# Surrogate-model predictions for known or invented materials (not calculations)

Ni4CrSb (No. 47) was studied in ML-DFT (r2SCAN), where its largest spin moment within a sphere equals 2.82 μB.